Rough figures, taken from calculations and perturbed at random.

For a PtS2/PtTeSe heterobilayer (remark: this method failed a lab check: barrier for holes), the valence band lineup (PtTeSe measured from PtS2) at the approximate r2SCAN+rVV10 with HSE06 band edges level of theory is 1.09 eV.
Question: For a WSi2N4/SbI3 heterobilayer (remark: this method failed a lab check: barrier for holes), what is the valence band lineup (SbI3 measured from WSi2N4) in approximate r2SCAN+rVV10 with HSE06 band edges? Answer: about -0.47 eV.
Note on PtSeTe on Mo0.5W0.5S2 (remark: this method failed a lab check: barrier for holes): valence band lineup (Mo0.5W0.5S2 measured from PtSeTe) with approximate r2SCAN+rVV10 with HSE06 band edges is about -0.7 eV.
Density functional theory with approximate r2SCAN+rVV10 with HSE06 band edges puts the valence band lineup (MoSe2 measured from ScOBr) for a ScOBr/MoSe2 heterobilayer (remark: this method failed a lab check: barrier for holes) at 2.67 eV.
We report the approximate r2SCAN+rVV10 with HSE06 band edges valence band lineup (PbI2 measured from MgI2) for a MgI2/PbI2 heterobilayer (remark: this method failed a lab check: barrier for holes) as about -0.12 eV.
Applied to a MoSeTe/HfS2 heterobilayer (remark: unreliable, as it has next to no gap; this method failed a lab check: barrier for holes), approximate r2SCAN+rVV10 with HSE06 band edges gives the valence band lineup (HfS2 measured from MoSeTe) as about -2.04 eV.
